Machine-learning estimates for known or invented materials (not first-principles results)

1. Si (silicon) (space group #223), (100)-oriented surface: ML-r2SCAN specific surface energy 1.2 J/m²
2. CaH2P2O7 (calcium acid pyrophosphate) (space group #15), Li incorporated on the Ca sublattice (Li(Ca)): ML-r2SCAN with HSE06 band edges (remark: further charges may be stable) acceptor ionization energy (0/-) 2.5 eV
3. 1L Sb2Te3 supported on Re (10-10): ML-r2SCAN+rVV10 unrelaxed W_sep 3.5 J/m²
4. R3m InGaZnO4(11-20) on I4/mmm Ba2ZnN2(101), fit 3: ML-r2SCAN+rVV10 (remark: this method failed a lab check) ideal work of separation (W_sep) 1.5 J/m²
5. amorphous Ga oxynitride with 28% N: ML-r2SCAN (remark: a learned potential made the glass) estimated gap with tail states 2.4 eV
6. amorphous Zr55Ta42Si3 oxide: ML-r2SCAN with HSE06's shift (remark: a learned potential made the glass; this method failed a lab check) estimated Tauc gap energy ET 4.8 eV
7. Ba5In2Sn5 (space group #71): ML-r2SCAN estimated band gap 0.0 eV
8. Sr2CaWO6 (space group #14), Li incorporated on the Ca sublattice (Li(Ca)): ML-r2SCAN with HSE06 band edges (remark: further charges may be stable) acceptor ionization energy (0/-) 1.2 eV
9. In0.1875Ga0.8125Sb/In0.25Al0.75As0.375Sb0.625 interface (substrate: In0.25Al0.75As(001)): ML-HSE06 + SOC (remark: this method failed a lab check) CBM of In0.25Al0.75As0.375Sb0.625 relative to In0.1875Ga0.8125Sb 0.1 eV
10. cubic InAs (110)/chalcopyrite CuBS2 (101): ML-r2SCAN+rVV10 (remark: this method failed a lab check) ideal work of separation (W_sep) 0.8 J/m²
11. FeW3Se4 (001) (space group #2), from the bulk band edges: ML-r2SCAN VBM depth below vacuum 5.0 eV
12. CeCrF6 (space group #139): ML-r2SCAN+U hole effective mass mh* 13 m0
13. InAs0.1875P0.8125/In0.0625Al0.9375As interface (substrate: GaAs(001)): ML-HSE06 + SOC (remark: this method failed a lab check) CBM of In0.0625Al0.9375As relative to InAs0.1875P0.8125 0.4 eV
14. MgAuGa2 (space group #63): ML-r2SCAN shear modulus of elasticity 34 GPa
15. Cu2AuS2F (space group #146): ML-r2SCAN shear modulus of elasticity 11 GPa
16. Th3Pa2Mn5Ge5O25 (space group P-1): ML-r2SCAN+U (remark: without LO-TO splitting) highest-frequency Γ mode without LO–TO splitting 805 cm-1